P4/mmm MnPt(001) on Fm-3m ScSe(100) / ML-r2SCAN+rVV10 (remark: this method failed a lab check) / interfacial work of separation 2.37 J m⁻²